Surrogate-model predictions

formula	space group	case	method	migration barrier [eV]
cadmium(II) telluride	-	Vac(Cd)-mediated Ta(Cd) diffusion, q=+1	estimated HSE06	1.56
4H-carborundum	-	Vac(C)-mediated Re(C) diffusion, q=-2	estimated r2SCAN	3.82
WC-type tantalum mononitride	-	Vac(Ta)-mediated Se(Ta) diffusion	ML-r2SCAN	3.56
Ge	Fd-3m	Hf migration by the interstitial mechanism, diamond-cubic, charge +4	estimated r2SCAN	1.43
bixbyite scandium(III) oxide	-	interstitial Sb (Sbᵢ) diffusion, q=+3	ML-estimated HSE06	1.86
zinc(II) selenide	-	interstitial Ru (Ruᵢ) diffusion, q=0	ML-r2SCAN	0.88
zinc(II) oxide	-	interstitial Ar (Arᵢ) diffusion, q=0	ML-r2SCAN	0.73
TiSi2	Fddd	Ag migration by the vacancy mechanism, C54, on Si's site, paired with a vacancy of Si	ML-predicted r2SCAN	1.32